None of the values below was calculated or measured; each is a machine-learned estimate of what the named method would yield. Some random noise has been added.

At the ML-predicted HSE06 level, the binding energy (positive if they attract) (between neutral defects) for Pt on Al's site next to interstitial N in rhombohedral LaAlO3 (R-3c) is 1.6 eV.
ML-predicted r²SCAN | interstitial Li in the interfacial region of Sr/Si(111) (remark: an idealized interface) | segregation energy (dopant energy at the best interface site minus that inside the semiconductor) | -0.56 eV
Using ML-predicted r²SCAN, we find that the dopant segregation energy (positive if the dopant prefers the semiconductor interior to every interface site) for Al at a site normally held by Si at the interface of ScGe (CrB type) on Si(001) (remark: an idealized interface) is -0.8 eV.
Checked the ML-predicted r²SCAN+rVV10 relaxed interfacial work of separation for an overlayer of Mg(0001) on Mo₂C(111) (ζ-Fe2N structure) with O at a coverage of 0.67 ML at the buried interface (remark: this method has passed no lab check, and failed one on pairs that react) and got 1.97 J/m^2.
For a system consisting of Ca on Ge's site next to O on Ge's site in zinc-blende SiGe (F-43m, an ordered alloy), the ML-predicted HSE06 pair binding energy for neutral defects (energy released on pairing) is 2.9 eV.
Here the dopant segregation energy (best interface site relative to the semiconductor interior, negative if the interface is preferred) for In on a host lattice site sitting between the Ca film and the Si(110) surface (remark: an idealized interface) is given by ML-predicted r²SCAN as -1.4 eV.
Property: association energy (isolated defects minus complex) for neutral pair from neutral constituents; system: Pd on Ge's site next to interstitial O in diamond-cubic Ge (Fd-3m); ML-predicted HSE06 value: 0.5 eV.
For a system consisting of Bi substituting for Si located at the SiGe(110)/Gd₃Si₅ boundary (remark: an idealized interface), the ML-predicted r²SCAN bulk-to-interface transfer energy (dopant energy at the best interface site minus that in the semiconductor) is -2.1 eV.
The ML-predicted HSE06 functional places the full dissociation energy (cost of separating the cluster into a vacancy and individual dopants, all neutral) for the Sn3V complex in diamond cubic Si at 2.5 eV.
ML-predicted r²SCAN puts the work of separation (relaxed separated slabs minus the joined interface, per unit area, with the impurity on its preferred side) for a layer of Ca(001) on a substrate of Hf-ended HfB₂(0001) (aluminium diboride structure) with 3.2 H atoms per square nanometre sandwiched between them (remark: not checked against measurements) at 2.0 J/m^2.
The ML-predicted r²SCAN functional places the relaxed film-substrate work of separation for a film of Re(0001) on VB(111) (CrB structure) with B at a coverage of 0.44 ML at the interface (remark: not checked against measurements) at 5.2 J/m^2.
The table lists the ML-predicted HSE06 binding energy (neutral pair from neutral constituents, isolated defects minus complex) for F on N's site next to interstitial S in BN (F-43m) as about 5.4 eV.
With ML-predicted HSE06, the binding energy (positive if they attract) (between neutral defects) for a vacancy of Ge next to interstitial Zr in diamond-cubic Ge (Fd-3m) is 2.8 eV.
The ML-predicted r²SCAN prediction for the interfacial segregation energy (energy at the preferred interface site, taking the semiconductor interior as zero) of Ag at an interstitial site placed at the a-SnO₂-on-Si(001) interface (remark: an idealized interface; a learned potential made the glass) is about -2.0 eV.
